These calculated values have been blurred a little, so none is exact

Within approximate HSE06, a vacant Mg site paired with the Ga_Mg substitutional defect at nearest-neighbour distance in rock-salt MgO is found to have a transition level for 0/-1 relative to the VBM of 0.17 eV. A magnesium atom occupying an indium site next to a phosphorus vacancy in zinc-blende InP was studied in approximate HSE06, where its pair binding energy at total charge +2 equals 1.04 eV. Within approximate HSE06, the first-neighbour pair formed by N occupying one O site and Ti on the Hf sublattice in polar orthorhombic HfO2 in Pca21 is found to have a +3/+1 level relative to the VBM of 1.6 eV. The C_N-Ca_Ga complex in wurtzite GaN was studied in approximate HSE06, where its ε(-1/-2) referenced to the valence band edge equals 2.94 eV. Sn on Ga's site next to a vacancy of O in beta-Ga2O3 in C2/m was studied in approximate HSE06, where its neutral complex dissociation energy equals 0.81 eV. A complex of C on the O site and a N atom occupying an O site in α-quartz SiO2 was studied in approximate HSE06 (remark: C_O–N_O(+3) may not be converged; the host may rearrange around C_O–N_O(+3)), where its pair binding energy at total charge +3 equals 3.02 eV. Within approximate r2SCAN, the +2 state of Ni_int in rhombohedral LiTaO3 (unpaired electrons: 2) is found to have a migration barrier (within the (0 0 1) plane) of 1.61 eV. Within approximate HSE06, a Mg_Si substitution in beta-Si3N4 in P63/m is found to have a E(-1/-2) − E_VBM of 1.7 eV. A H interstitial in α-Al2O3 was studied in approximate HSE06, where its E(+1/-1) − E_VBM equals 5.25 eV. The +3 state of the Cl_O–V_O complex in bixbyite Y2O3 was studied in approximate r2SCAN, where its migration enthalpy (in all three dimensions) equals 1.87 eV. Within approximate HSE06, the Cl_C substitutional defect as a nearest neighbour of a single F interstitial in 4H-SiC is found to have a location of ε(0/-1) above the valence band edge of 2.77 eV. Within approximate HSE06, Mg on Zn's site next to interstitial F in crystalline InGaZnO4, with Ga and Zn ordered in rows (remark: Mg_Zn–F_i can rearrange into a lower defect; F_i can rearrange into a lower defect) is found to have a stabilization energy of the pair in Mg_Zn(0) + F_i(+2) → Mg_Zn–F_i(+2) of -0.04 eV. Within approximate HSE06, a nearest-neighbor pair of a Te vacancy and Cl on the Te site in zinc-blende ZnTe (remark: Cl_Te–v_Te(0) can rearrange into a lower defect; the host may rearrange around Cl_Te–v_Te(0); v_Te can rearrange into a lower defect) is found to have a binding energy (positive if they attract) (between neutral defects) of 0.58 eV. S on Ge's site next to a vacancy of Ge in germanium was studied in approximate HSE06, where its binding energy (positive if they attract) (S_Ge(+2) + v_Ge(-1) → S_Ge–v_Ge(+1)) equals 1.63 eV. Aluminum in place of one zirconium atom next to germanium on the zirconium site in monoclinic ZrO2 was studied in approximate HSE06, where its binding energy of the neutral pair equals 0.34 eV. Within approximate HSE06, a V_Zr vacancy paired with a hydrogen atom at an interstitial site in HfZrO4 in Pc (an ordered alloy) (remark: the host may rearrange around v_Zr–H_i(+2); a lower state of v_Zr–H_i(+2) may be missing; v_Zr(0) can rearrange into a lower defect; the host may rearrange around v_Zr(0); v_Zr can rearrange into a lower defect) is found to have a binding energy for v_Zr(0) + H_i(+1) + h⁺ → v_Zr–H_i(+2) of 1.76 eV.